- Ba₇ZrB₆O₁₈ (space group R3̄, rhombohedral), Ho_Ba center, growth conditions giving the lowest defect formation energy: ML-r2SCAN with HSE06 band edges (remark: further charges may be stable) formation energy with the Fermi level at midgap -0.5 eV
- Pd₃NiCu₃ScO₁₆ (space group C2/m, monoclinic), Niᵢ center, growth conditions giving the lowest defect formation energy: ML-r2SCAN with HSE06 band edges (remark: further charges may be stable) formation energy with the Fermi level at midgap 1.2 eV
- Zn₂Lu₂O₅ (space group P4₂/m, tetragonal), Liᵢ center: an ML model of the study of a defect (r2SCAN+rVV10, against HSE06's band edges) (remark: further charges may be stable) E_f(defect) at EF = (EV + EC)/2 for the most favorable chemical potentials 0.6 eV
- GeSe2 (space group I-42d), interstitial N: an ML model of the study of a defect (r2SCAN, against HSE06's band edges) (remark: further charges may be stable) E_f(defect) at EF = (EV + EC)/2 for the most favorable chemical potentials 3.1 eV